film of CuAlTe2(103) on SnS2(0001) by ML-r²SCAN+rVV10 => interfacial dipole -0.34 eV
film of monoclinic Al2O3(100) on CaSc2O4(100) by ML-r²SCAN+rVV10 => interfacial dipole 1.34 eV